Learned estimates of DFT results for real and hypothetical materials:

the NiPtTe4 homobilayer was studied in ML-r²SCAN+rVV10 (remark: this method failed a lab check), where its work of separation equals 0.563 J/m².

Si vacancy in PtSiO4 in Imma (in the growth that favours it most) was studied in ML-r²SCAN with HSE06 band edges (remark: further charges may be stable), where its formation energy with Fermi level in mid gap equals 5.24 eV.

Within ML-r²SCAN+U, ZrTi2O5 in C2/m is found to have a shear modulus of 69 GPa.

Within ML-r²SCAN with HSE06 band edges, a platinum/AlGaN2(000-1) Schottky contact (remark: this method failed a lab check) is found to have an electron barrier of 2.13 eV.

the Y3Cu (111) surface in #62 was studied in ML-r²SCAN, where its work function equals 3.03 eV.

The Ga vacancy in LiHfNiGa in #216 was studied in ML-r²SCAN with HSE06 band edges (remark: further charges may be stable), where its transition level above valence band (+1/0) equals 0.43 eV.

trigonal neodymium oxyselenide (01-11)/defect chalcopyrite zinc aluminum selenide (100) was studied in ML-r²SCAN+rVV10 (remark: this method failed a lab check), where its work of separation equals 0.23 J/m².

Within ML-r²SCAN, FeBiS in #14 is found to have an electronic permittivity of 28.6.